Estimates for ideal, clean interfaces

| compound | method | remark | work of separation W_sep [J m-2] |
|---|---|---|---|
| Nb (110) on B-terminated ScB2 (11−21) | ML-predicted r2SCAN+rVV10 | this method has passed no lab check, and failed one on pairs that react | 4.94 |
| P6/mmm HfB2(0001) on R-3 La4Ti3O12(01-12) | ML-predicted r2SCAN+rVV10 | this method failed a lab check: work of separation | 1.75 |
| K (110) on OsB2 (110) | ML-predicted r2SCAN+rVV10 | this method has passed no lab check, and failed one on pairs that react | 1.4 |
| HfTe2 (0001) (P-3m1)/Au (110) (Fm-3m) | ML-predicted r2SCAN+rVV10 | - | 0.88 |
| TiB2 (0001) (P6/mmm)/SnO (001) (P4/nmm) | ML-predicted r2SCAN+rVV10 | this method failed a lab check: work of separation | 1.9 |
| C2/m Ni3Sn4(100) on Im-3m Nb(110) | ML-predicted r2SCAN+rVV10 | - | 3.29 |
| YPt2 (111) (Fd-3m)/NaCl (100) (Fm-3m) | ML-predicted r2SCAN+rVV10 | this method failed a lab check: work of separation | 0.58 |
| V3B4 (001) (Immm)/VB (111) (Cmcm) | ML-predicted r2SCAN+rVV10 | - | 4.96 |